formula, method, remark, result
film of cubic C(110) on tetragonal BaTiO3(110), ML-r2SCAN+rVV10 with HSE06 band edges, -, VBM of C relative to BaTiO3 1.79 eV
film of orthorhombic Rb2PtS2(011) on trigonal SrZn2As2(0001), ML-r2SCAN+rVV10 with HSE06 band edges, -, VBM of Rb2PtS2 relative to SrZn2As2 -0.70 eV
film of A-type Nd2O3(0001) on tetragonal TeO2(110), ML-r2SCAN+rVV10 with HSE06 band edges, 4f levels left out, VBM of Nd2O3 relative to TeO2 -0.19 eV
"film of monoclinic HfO2(10-1) on orthorhombic MgB4(101), lattice match 2", ML-r2SCAN+rVV10 with HSE06 band edges, -, VBM of HfO2 relative to MgB4 -4.31 eV
film of cubic InSb(100) on NaScS2(10-14) [R-3m], ML-r2SCAN+rVV10 with HSE06 band edges, -, VBM of InSb relative to NaScS2 2.08 eV
"film of tetragonal Ba4Sb2O(001) on HfO2(001) [Pbca], lattice match 3", ML-r2SCAN+rVV10 with HSE06 band edges, -, VBM of Ba4Sb2O relative to HfO2 4.34 eV
film of tetragonal BaO2(110) on hexagonal BN(0001), ML-r2SCAN+rVV10 with HSE06 band edges, -, VBM of BaO2 relative to BN 2.01 eV
Cmcm Sr2Ta2O7(010) on R3m MoS2(0001), ML-r2SCAN+rVV10 with HSE06 band edges, -, VBM of Sr2Ta2O7 relative to MoS2 -1.70 eV
"film of cubic SrTiO3(110) on cubic BaSnO3(110), lattice match 2", ML-r2SCAN+rVV10 with HSE06 band edges, -, VBM of SrTiO3 relative to BaSnO3 0.43 eV
film of monoclinic VS4(11-1) on skutterudite CoSb3(110), ML-r2SCAN+rVV10 with HSE06 band edges, -, VBM of VS4 relative to CoSb3 -0.68 eV
film of rhombohedral YOF(0001) on cubic InP(111)B, ML-r2SCAN+rVV10 with HSE06 band edges, -, VBM of YOF relative to InP -2.77 eV
R-3m RbSmS2(10-14) on R-3c Al2O3(01-12), ML-r2SCAN+rVV10 with HSE06 band edges, 4f levels left out, VBM of RbSmS2 relative to Al2O3 2.19 eV
film of rhombohedral GaF3(01-12) on orthorhombic BaSi2O5(100), ML-r2SCAN+rVV10 with HSE06 band edges, -, VBM of GaF3 relative to BaSi2O5 -5.59 eV
film of rhombohedral InF3(10-14) on tetragonal BaTiO3(100), ML-r2SCAN+rVV10 with HSE06 band edges, -, VBM of InF3 relative to BaTiO3 -2.98 eV
film of PbFCl-type LaSF(001) on cubic K2PdCl6(100), ML-r2SCAN+rVV10 with HSE06 band edges, -, VBM of LaSF relative to K2PdCl6 0.58 eV
F-43m ZnS(110) on Pm-3m BaSnO3(100), ML-r2SCAN+rVV10 with HSE06 band edges, -, VBM of ZnS relative to BaSnO3 1.22 eV